# Approximate values from a learned model for real and hypothetical materials

Compound & Space group & Functional & Result \\
\hline
Mn5FeNi6 & Cmmm, No. 65 & ML-r2SCAN & elastic stiffness constant C13 134 GPa \\
R32 Ni3Se2 (10-11) on top of Pnma SrGd2O4 (001) & - & ML-r2SCAN+rVV10 & shortest distance across the interface 1.9 angstrom \\
LiTl2AsS4 & I-42m, No. 121 & ML-r2SCAN & vibrational free energy at 600 K -192 meV/atom \\
C16H14Br2N2O2 & P2_1/c, No. 14 & ML-HSE06 & predicted Eg (with SOC) 3.7 eV \\
Bi2GaAl & Pmma, No. 51 & ML-r2SCAN & absorption cross section per unit volume of a small sphere in water from 400 to 700 nm 10 μm²/μm³ \\
Rb2YSe5 & C2 & ML-r2SCAN+rVV10 shifted to the HSE06 gap & optical anisotropy Δn in the long-wavelength limit 0.6 \\
Y4SnIr2Se & P-6m2 & ML-r2SCAN & D(EF) 0.49 per eV per atom \\
Co14Rh2I21Br3 & P2_1, No. 4 & ML-r2SCAN+rVV10 & longitudinal sound velocity vL 2.5 km s⁻¹ \\